A fitted model's guesses for real and hypothetical materials.

ML-r2SCAN with HSE06 band edges gives fluorine on the oxygen site in monoclinic Ba2O6SrW (C2/m) (in the growth that favours it most) (remark: further charges may be stable) a midgap formation energy of -0.82 eV. ML-r2SCAN and HSE06 predicts that Ca7Cu7Bi2O17 (Cmme) has a low-frequency dielectric constant of 16.9. ML-r2SCAN+rVV10 gives Ta4V2Te9Se3 (C2/m) a bulk modulus B0 of 33.3 GPa. ML-r2SCAN+rVV10 gives PtSe2(0001) on a TaC(100) substrate (remark: this method failed a lab check) a W_sep of 0.87 J m⁻². ML-r²SCAN predicts that monoclinic Ga3NaS6Sr (Cc) has an optical dielectric constant of 4.57. ML-HSE predicts that monoclinic AgGaMgSe3 (Cc) has an optical dielectric constant of 5.82. ML-r2SCAN+rVV10 predicts that bilayer Sr2CuS2I2 (remark: this method failed a lab check) has a work of separation W_sep of 0.257 J m⁻². ML-r2SCAN, from the Fermi surface gives MgGe (Pnma) a direction-averaged plasma frequency of 3.81 eV.